Estimated by a model fitted to DFT

According to ML-estimated r2SCAN+rVV10, Pmmn Cu3Ge(100) on R-3m Sr2NI(10-14) (remark: this method failed a lab check: work of separation) has a work of separation of 1.03 J/m².

At the ML-estimated r2SCAN+rVV10 level, the ZnAl2O4(100)/cubic GeTe(100) interface shows a work of separation of 1.26 J/m².

According to ML-estimated r2SCAN+rVV10, the TiSb2(101)/Rh(100) interface has a work of separation of 3.93 J/m².

According to ML-estimated r2SCAN+rVV10, the TaB2(0001)/AlInP2(100) [zincblende (110)] interface (remark: this method failed a lab check: work of separation) has a work of separation of 2.9 J/m².

At the ML-estimated r2SCAN+rVV10 level, the Be(0001)/Ba2ZrO4(001) interface (remark: this method failed a lab check: work of separation) shows a work of separation of 0.67 J/m².

At the ML-estimated r2SCAN+rVV10 level, the Ti3InN(110)/A15 W(110) interface shows a work of separation of 5.29 J/m².

At the ML-estimated r2SCAN+rVV10 level, Fm-3m Al(110) on R-3m RbErS2(10-14) (remark: this method failed a lab check: work of separation) shows a work of separation of 0.65 J/m².

According to ML-estimated r2SCAN+rVV10, the Sb2Te2Se(0001)/MgPdF6(0001) interface has a work of separation of 0.64 J/m².

At the ML-estimated r2SCAN+rVV10 level, the CoPt(001)/Sr2Nb5O9(001) interface shows a work of separation of 1.9 J/m².

At the ML-estimated r2SCAN+rVV10 level, P63/mmc Sr(0001) on P63/mmc BaAgP(11-20) (remark: this method failed a lab check: work of separation) shows a work of separation of 1.24 J/m².

According to ML-estimated r2SCAN+rVV10, the Zr3AlN(010)/Nb4AlC3(0001) interface has a work of separation of 3.88 J/m².

At the ML-estimated r2SCAN+rVV10 level, the KZnF3(110)/VFeSb(110) interface shows a work of separation of 1.34 J/m².

According to ML-estimated r2SCAN+rVV10, the LaRu2(100)/CoB(210) interface has a work of separation of 3.63 J/m².

According to ML-estimated r2SCAN+rVV10, Cmcm SrSn(010) on I4/mcm Mo5Si3(110) has a work of separation of 1.35 J/m².

At the ML-estimated r2SCAN+rVV10 level, the SrIn2O4(001)/Th3N4(0001) interface shows a work of separation of 1.51 J/m².

According to ML-estimated r2SCAN+rVV10, Au(111) on SiO2(001) (α-cristobalite structure) (remark: this method failed a lab check: a work of adhesion's change between two substrates) has a work of separation of 0.98 J/m².